Properties predicted by machine learning for possibly hypothetical materials (not first-principles results):

When Al7FeGe8As8 (P-6) is calculated with ML-r2SCAN+rVV10, the elastic stiffness C11 is 124 GPa. When Hf3Pd2Pt (P21/m) is calculated with ML-r2SCAN, the volume-normalized absorption cross section of a small nanosphere in water (700–1350 nm) is 5.29 μm²/μm³. We ran ML-r2SCAN on MoNi4Pt (F-43m) and found that its reflectivity at the dip is 64.2 %. When Ba2MgIn (Fm-3m) is calculated with ML-r2SCAN, the ε2 at 0.5 eV excluding the intraband (Drude) term is 45.1. We ran ML-r2SCAN on SrMg2WN4 (Pmn21) and found that its maximum longitudinal piezoelectric stress coefficient is 0.77 C/m². We ran ML-r2SCAN on CaTl2P2 (I4/mmm) and found that its universal anisotropy is 2.28. When Au2Zn2Bi (I4/mmm) is calculated with ML-r2SCAN, the average speed of sound is 1.35 km s⁻¹. We ran ML-r2SCAN shifted to the HSE06 gap on CsKZnF5 (Pmmm) and found that its linear absorption coefficient (direct transitions, 589 nm) is 0.2 per μm. When Tl2NiO4 (Ima2) is calculated with ML-r2SCAN+U and HSE06, the max. polar LO freq. is 582 cm-1. When Ga7Ge2SbRu3Pt2Au2 (C2/m) is calculated with ML-r2SCAN, the lowest plasmon energy is 16.3 eV. When Na2NbO3 (Immm) is calculated with ML-r2SCAN, the ε2 at 1.5 eV excluding the intraband (Drude) term is 0.261. When Ti3CuIn3 (P-6m2) is calculated with ML-r2SCAN, the resistivity–mean free path product along the best axis is 17.6 ×10⁻¹⁶ Ω m².